Surrogate-model predictions

Compound, Symmetry, Case, Functional, Result
α-quartz SiO2, -, Y atom occupying a Si site next to interstitial O, surrogate HSE06, binding energy with the Fermi level at mid-gap 0.86 eV
monoclinic HfO2, -, nearest-neighbor pair of interstitial chromium and substitutional carbon on the oxygen sublattice, surrogate HSE06, binding energy of the pair in charge state +6 -0.76 eV
wurtzite AlN, P63mc, carbon atom at an interstitial site beside arsenic replacing a nitrogen atom, ML-estimated HSE06, charge-conserving binding energy for As_N(0) + C_i(+1) → As_N–C_i(+1) 0.9 eV
zinc-blende GaAs, -, vacancy on the As sublattice directly beside one Cr atom in an interstitial position, ML-predicted HSE06, neutral-state association energy 2.1 eV